Calculated results with some random noise added

According to approximate hybrid DFT (HSE06), the Sc-Li pair (ScGa–LiGa) in GaN has an E_bind (energy released on pairing) for (Li_Ga–Sc_Ga)′′ from Li_Ga′′ + Sc_Ga^× of 0.34 eV. According to approximate hybrid DFT (HSE06), Mg on B's site next to Mg on B's site in h-BN (P63/mmc) (remark: the host may rearrange around Mg_B–Mg_B(+1); Mg_B–Mg_B can rearrange into a lower defect) has an ε(+1/0) − Ev of 1.19 eV.